Estimates, from a fitted model

# ML-estimated E_g [eV]; ML-estimated bulk modulus B [gigapascals]; ML-estimated formation enthalpy [eV/atom]
Hg0.95Pt0.05O (mercury platinum oxide): 2.07 59 -0.48
CuSiB6: 1.82 160 -0.02
Mn3P2O9: 2.58 100 -2.38
La3ErCuSe7: 1.60 62 -1.93
CuK4Si2O7: 2.93 52 -2.40
BaCsSbS3: 2.59 20 -1.38
Ba2Co0.97Sr0.03WO6: 2.47 140 -2.66
CdY2Zn2S6 (cadmium yttrium zinc sulfide): 2.93 64 -1.56
TbSe0.02S0.98F: 2.80 110 -3.26
Cs3Tl2Ge2Bi3S11: 1.93 22 -0.69
KNb3S1.99W0.01O12: 3.39 49 -2.26
Cu1.03Tl0.97ZnSiS4: 2.53 60 -0.74
Co0.6Cu0.4I2 (cobalt copper iodide): 2.37 16 -0.32
CeCu3Se3 (cerium copper selenide): 0.99 62 -0.91
Er0.97Ca0.03MnO3: 1.34 180 -3.05
CrPSe4: 0.99 29 -0.40
HgCo1.98Ni0.02S4 (mercury cobalt nickel sulfide): 0.76 100 -0.45
LiCr2CuSe4 (lithium chromium copper selenide): 0.71 61 -0.78
CsTi1.18Te0.82O6: 3.10 90 -2.25
EuTe0.7O0.3: 1.61 49 -2.28
Ga1.8Sb0.2Se0.3: 0.89 50 -0.19
Rb4SiSe4 (P-43n, No. 218): 2.78 17 -1.27
Na2MgGe2Se6: 2.35 24 -0.83
Hf0.26BiBr0.74: 0.38 27 -0.66
C0.95N0.05: 1.81 120 0.05
BEuSe3: 1.33 44 -1.09
Li4ZnN2 (lithium zinc nitride): 2.21 67 -0.51
Na2CdTe2: 2.16 23 -0.82
Ba2Zn2Sb1.84P0.16O: 0.77 47 -1.28
BiOBr0.02I0.98: 1.76 36 -0.98
CdH4C6N6: 6.02 10 0.21
FeLi2Te2ClO12: 2.64 59 -1.23